Machine-learning estimates, not calculations

- wurtzite ZnO, V_Zn-Sr_Zn complex: ML-HSE06 (remark: shallow levels aren't counted) ε(+1/0) − E_v 0.5 eV